{"formula": "Ti35V2Ag4SnW2", "sg": "R3m", "xc": "ML-DFT (PBEsol)", "bulk modulus [GPa]": 128}
{"formula": "Hf5Al16Zn3In21", "sg": "P-1", "xc": "ML-DFT (r2SCAN)", "bulk modulus [GPa]": 73}
{"formula": "BaSrCaAu4", "sg": "Cmmm", "xc": "ML-DFT (r2SCAN)", "bulk modulus [GPa]": 44.6}
{"formula": "MgPtGa4", "sg": "Cmcm", "xc": "ML-r²SCAN+rVV10", "bulk modulus [GPa]": 91}
{"formula": "Ti4RhPt3", "sg": "Pm", "xc": "ML-DFT (r2SCAN)", "bulk modulus [GPa]": 195}
{"formula": "Ba2Ag6In", "sg": "P-3m1", "xc": "ML-DFT (r2SCAN)", "bulk modulus [GPa]": 49.4}
{"formula": "MnFe3C", "sg": "P4/nmm", "xc": "ML-r²SCAN+rVV10", "bulk modulus [GPa]": 170}
{"formula": "As22H20Ag2F6N4O6S2", "sg": "P-1", "xc": "ML-r²SCAN+rVV10", "bulk modulus [GPa]": 14.0}